Rough figures, taken from calculations and perturbed at random

compound & space group & system & functional & remark & result \\
\hline
HfSiO4 & I41/amd & B on Si's site next to La on Hf's site & approximate DFT-HSE06 & - & acceptor level (0/-1) above E_v 1.55 eV \\
ordered Hf0.5Zr0.5O2 & Pc, #7 & defect pair of a substitutional La impurity at the Zr site and a substitutional Ga impurity at the Hf site (La_Zr–Ga_Hf), chemically ordered alloy & approximate DFT-HSE06 & some electrons of Ga_Hf–La_Zr(-4) may be the host's own; the host may rearrange around Ga_Hf–La_Zr(-4) & transition level (-2/-4) above E_v 5.2 eV \\
m-HfO2 & - & defect pair of a substitutional Ti impurity at the Hf site and a substitutional In impurity at the Hf site (Ti_Hf–In_Hf) & approximate DFT-HSE06 & - & acceptor level (0/-1) above E_v 0.57 eV \\
4H-SiC & P63mc, #186 & defect pair of a Si vacancy and a substitutional Ga impurity at the Si site (V_Si–Ga_Si) & approximate DFT-HSE06 & Ga_Si–v_Si(+1) can rearrange into a lower defect; Ga_Si–v_Si(0) can rearrange into a lower defect; Ga_Si–v_Si can rearrange into a lower defect; at or just beyond a band edge in HSE06 & donor level (+1/0) above E_v -0.18 eV \\